## La4Cr7Co2Ge9Pd6 (C2, #5)
ML-r²SCAN results
shear sound velocity: 2.62 km s⁻¹

## Hf2ZnGa (Amm2)
ML-r²SCAN results
shear sound velocity: 2.56 km s⁻¹

## PbNbS2 (P-6m2, #187)
ML-r²SCAN results
shear sound velocity: 2.04 km s⁻¹

## Bi2B12Mo3Pd2Rh8 (P-3c1, #165)
ML-r2SCAN+rVV10 results
shear sound velocity: 2.68 km s⁻¹

## Zr12TiSb6PtRh3 (I4/mcm)
ML-r²SCAN results
shear sound velocity: 2.59 km s⁻¹

## C10H6CuN4FeO4 (P4_2/mmc, #131)
ML-r2SCAN+rVV10 results
shear sound velocity: 2.48 km s⁻¹

## Hf2Nb28Cr3In14Si8As7 (P2/m, #10)
ML-r²SCAN results
shear sound velocity: 2.92 km s⁻¹

## V4FeSiW2 (Pmm2)
ML-r²SCAN results
shear sound velocity: 3.33 km s⁻¹